Surrogate-model predictions for possibly hypothetical materials (not calculations)

hexagonal ScHSiO3 (P-62c, hexagonal), (11-22) facet / ML-r2SCAN / surface energy 1.06 J/m^2
monoclinic Sr8RhPt2 (C2/m, monoclinic), (4 0 1) facet / ML-RPBE / surface energy 0.29 J/m^2